Estimated by a model fitted to DFT

Task: estimate the ML-estimated r2SCAN+rVV10 result for Ru(0001) on YPO4(100) (zircon structure) (remark: this method failed a lab check: a work of adhesion's change between two substrates).
Answer: work of separation 0.94 J/m²

Task: estimate the ML-estimated r2SCAN+rVV10 result for P6/mmm LaZn5(10-10) on I-42d CuGaSe2(103) (remark: this method failed a lab check: work of separation).
Answer: work of separation 1.91 J/m²

Q: What does ML-estimated r2SCAN+rVV10 give for hexagonal Re(10-10) on an orthorhombic Ir3Si4(100) substrate?
A: The work of separation is 4.12 J/m².

Q: What does ML-estimated r2SCAN+rVV10 give for monoclinic Ni3Sn4(100) on a tetragonal Ba2HfS4(001) substrate (remark: this method failed a lab check: work of separation)?
A: The work of separation is 1.38 J/m².

Task: estimate the ML-estimated r2SCAN+rVV10 result for Fd-3m LuIr2(111) on Pnma Ca2Sn(100) (remark: this method failed a lab check: work of separation).
Answer: work of separation 2.57 J/m²

Task: estimate the ML-estimated r2SCAN+rVV10 result for tetragonal Ba2HfS4(001) on a hexagonal SrIn2P2(0001) substrate.
Answer: work of separation 0.88 J/m²

Task: estimate the ML-estimated r2SCAN+rVV10 result for Sc(0001)/NbB(111) (remark: this method has passed no lab check, and failed one on pairs that react).
Answer: work of separation 3.95 J/m²

Task: estimate the ML-estimated r2SCAN+rVV10 result for P-31c Ti6O(0001) on I-42d SiO2(101) (remark: this method failed a lab check: work of separation).
Answer: work of separation 3.47 J/m²

Task: estimate the ML-estimated r2SCAN+rVV10 result for tetragonal NbRu(110) on a cubic GaP(110) substrate (remark: this method failed a lab check: work of separation).
Answer: work of separation 2.68 J/m²

Task: estimate the ML-estimated r2SCAN+rVV10 result for cementite-type Cr3C(001) on a rhombohedral CdCl2(0001) substrate (remark: this method failed a lab check: work of separation).
Answer: work of separation 0.94 J/m²

Q: What does ML-estimated r2SCAN+rVV10 give for inverse perovskite Ti3AlN(111) on a quartz-type AlAsO4(0001) substrate (remark: this method failed a lab check: work of separation)?
A: The work of separation is 3.76 J/m².

Q: What does ML-estimated r2SCAN+rVV10 give for Cr(110) on SrMoO4(001) (scheelite structure) (remark: this method failed a lab check: a work of adhesion's change between two substrates)?
A: The work of separation is 1.52 J/m².

Q: What does ML-estimated r2SCAN+rVV10 give for monoclinic TaAs2(20-1) on a CaF2-type NiSi2(111) substrate?
A: The work of separation is 1.71 J/m².

Task: estimate the ML-estimated r2SCAN+rVV10 result for D019 Ti3Al(10-10) on a rutile-type IrO2(101) substrate.
Answer: work of separation 6.26 J/m²

Q: What does ML-estimated r2SCAN+rVV10 give for MgCu2-type ZrW2(100) on a face-centered cubic Pd(111) substrate?
A: The work of separation is 5.6 J/m².

Task: estimate the ML-estimated r2SCAN+rVV10 result for trigonal CdAs2O6(10-10) on a monoclinic ZnSiO3(110) substrate.
Answer: work of separation 0.9 J/m²

Task: estimate the ML-estimated r2SCAN+rVV10 result for trigonal Co2AlSi2(0001) on a SiO2(101) (I-42d) substrate (remark: this method failed a lab check: work of separation).
Answer: work of separation 1.85 J/m²

Task: estimate the ML-estimated r2SCAN+rVV10 result for hexagonal Zr5Al3C(10-11) on a rhombohedral NaInS2(10-14) substrate (remark: this method failed a lab check: work of separation).
Answer: work of separation 1.98 J/m²

Q: What does ML-estimated r2SCAN+rVV10 give for monoclinic TaAs2(10-1) on a body-centered cubic W(100) substrate?
A: The work of separation is 3.62 J/m².

Q: What does ML-estimated r2SCAN+rVV10 give for trigonal AlPO4(0001) on a rhombohedral CaCO3(0001) substrate?
A: The work of separation is 1.6 J/m².

Task: estimate the ML-estimated r2SCAN+rVV10 result for I4/mmm In(101) on Cmcm CsCuO(110) (remark: this method failed a lab check: work of separation).
Answer: work of separation 0.34 J/m²

Q: What does ML-estimated r2SCAN+rVV10 give for hexagonal Mo2GaC(10-12) on a cubic SrPd2(110) substrate?
A: The work of separation is 2.69 J/m².

Task: estimate the ML-estimated r2SCAN+rVV10 result for trigonal GaPO4(10-12) on a trigonal GaAsO4(01-12) substrate.
Answer: work of separation 1.68 J/m²

Q: What does ML-estimated r2SCAN+rVV10 give for Ru(0001)/YSi(010) (remark: this method has passed no lab check, and failed one on pairs that react)?
A: The work of separation is 3.01 J/m².

Task: estimate the ML-estimated r2SCAN+rVV10 result for L12 Ni3Si(110) on a hexagonal BN(0001) substrate (remark: this method failed a lab check: work of separation).
Answer: work of separation 1.1 J/m²

Q: What does ML-estimated r2SCAN+rVV10 give for P6/mmm ThNi2(0001) on Pnma Pt2Ge3(001)?
A: The work of separation is 3.37 J/m².

Q: What does ML-estimated r2SCAN+rVV10 give for cubic Mo3Ge(100) on a trigonal CaZn2As2(0001) substrate (remark: this method failed a lab check: work of separation)?
A: The work of separation is 2.46 J/m².

Q: What does ML-estimated r2SCAN+rVV10 give for cubic SrTl(100) on a cubic ScPd3(100) substrate?
A: The work of separation is 2.89 J/m².

Q: What does ML-estimated r2SCAN+rVV10 give for tetragonal Ba2ZrO4(110) on a cubic ZnS(110) substrate?
A: The work of separation is 1.03 J/m².

Q: What does ML-estimated r2SCAN+rVV10 give for P21/m TaSe3(10-1) on Fm-3m ZrO2(111) (remark: this method failed a lab check: work of separation)?
A: The work of separation is 0.26 J/m².

Q: What does ML-estimated r2SCAN+rVV10 give for Ir(111)/NiGe(210) (remark: this method has passed no lab check, and failed one on pairs that react)?
A: The work of separation is 3.4 J/m².

Q: What does ML-estimated r2SCAN+rVV10 give for Fe(110) on Sr-ended SrZrO3(010) (orthorhombic perovskite structure) (remark: this method failed a lab check: a work of adhesion's change between two substrates)?
A: The work of separation is 1.4 J/m².